Neural-network predictions for real and hypothetical materials (not calculations).

formula, symmetry, system, method, remark, result
a-As41Hf14Se35Sn10, -, -, ML-r2SCAN with HSE06's shift, a learned potential made the glass; this method failed a lab check, predicted Tauc gap 1.16 eV
a-Zn0.68Ga0.25Bi0.07O1.16, -, -, ML-r2SCAN+rVV10, a learned potential made the glass, Young's modulus (Y) 86 GPa
HfBi2Fe9, #166, (10-17) slab, ML-r2SCAN, -, E_vac − E_F 4.05 eV
Li4HgHf2OF12, #12, -, ML-r2SCAN+rVV10, -, predicted electronic band gap 3.79 eV